Within ML-r2SCAN, Ni2ZrSr(100) (space group Fm-3m) is found to have a work function of 3.08 eV.